1. cubic CuZr2Se4 (Fd-3m), (1 1 1) surface: ML-vdW-DF3-opt2 electron work function 4.0 eV
2. Zr (P63/mmc), dilute Ag solute: ML-r²SCAN impurity solution energy relative to its pure element 0.3 eV
3. orthorhombic CaTi15N16 (Fmm2): ML-r²SCAN G 185 GPa
4. bilayer WTe3: ML-r²SCAN+rVV10 (remark: this method failed a lab check) separation work 0.37 J m⁻²
5. monoclinic SrCoOF2 (C2/m): ML-r²SCAN+rVV10 mh 13 mₑ
6. Si28.3Sr7.9Ti1.5O51.7N10.6 glass: ML-r²SCAN (remark: a learned potential made the glass) form. energy -2.7 eV/atom
7. tetragonal La3Y2Ti4Cu2N11 (I4/m): ML-r²SCAN incompressibility 166 GPa
8. C14H10N4O4 (P-1): ML-r²SCAN electronic dielectric permittivity εel (r2SCAN meta-GGA) 3.2
9. Si (110) contacted by Zr6FeAl2: ML-r²SCAN interface energy -0.3 J m⁻²
10. orthorhombic K3Ti(O2)2F3 (Cmcm), T = 300 K: ML-r²SCAN lattice thermal conductivity without isotope scattering 1.1 W/mK
11. TiWSb (I4/mmm): ML-r²SCAN predicted bandgap 0.0 eV
12. ErNiSb (110)/SnF3 (100) heterojunction: ML-r²SCAN+rVV10 with HSE06 band edges (remark: 4f levels left out) ΔEv (ErNiSb relative to SnF3) 3.1 eV
13. non-crystalline Fe-Hf (23 at.% Hf, balance Fe, density 2.184 g/cm³): ML-r²SCAN+rVV10 (remark: a learned potential made the glass) elastic modulus 139 GPa
14. orthorhombic BaC2O5 (Pnma), (0 0 1) surface, from the bulk band edges: ML-HSE valence band maximum below the vacuum level 7.3 eV
15. Si34.8Al3.2Ca2.4O25N34.5 glass: ML-r²SCAN+rVV10 (remark: a learned potential made the glass) gravimetric density 2.8 g/cm3
16. orthorhombic AsP3Se4O2 (Pna2_1): ML-DD-r²SCANH with spin-orbit coupling predicted bandgap 3.1 eV